Rough figures, taken from calculations and perturbed at random.

If approximate r2SCAN+rVV10 with HSE06 band edges is used for a ZrSeS/Bi2Te3 van der Waals heterostructure, the resulting electron barrier from the lower sheet into the upper is 0.0 eV.
Density functional theory with approximate r2SCAN+rVV10 with HSE06 band edges puts the electron barrier from the lower sheet into the upper for a SnS/ZnPS3 van der Waals heterostructure at 0.32 eV.
Method: approximate r2SCAN+rVV10 with HSE06 band edges; property: electron barrier from the lower sheet into the upper; structure: a GaSe/MoSe2 van der Waals heterostructure; value: about 0.99 eV.
The electron barrier from the lower sheet into the upper obtained with approximate r2SCAN+rVV10 with HSE06 band edges for a WSTe/SnSe2 van der Waals heterostructure (remark: unreliable, as it has next to no gap) is 1.38 eV.
With exchange and correlation described by approximate r2SCAN+rVV10 with HSE06 band edges, the electron barrier from the lower sheet into the upper for a BiTeBr/PbI2 van der Waals heterostructure is about -0.95 eV.
Checked the approximate r2SCAN+rVV10 with HSE06 band edges electron barrier from the lower sheet into the upper for a CF/SbI3 van der Waals heterostructure and got -0.04 eV.
Approximate r2SCAN+rVV10 with HSE06 band edges predicts the electron barrier from the lower sheet into the upper for a PtSeTe/MoSeS van der Waals heterostructure to be about 0.96 eV.
Note on MoSTe on WSe2: electron barrier from the lower sheet into the upper with approximate r2SCAN+rVV10 with HSE06 band edges is about 0.03 eV.
Using approximate r2SCAN+rVV10 with HSE06 band edges, we find that the electron barrier from the lower sheet into the upper for a HfSeS/MoSi2N4 van der Waals heterostructure is about -1.11 eV.
We report the approximate r2SCAN+rVV10 with HSE06 band edges electron barrier from the lower sheet into the upper for ZrSe2 on PtSe2 as about -0.35 eV.
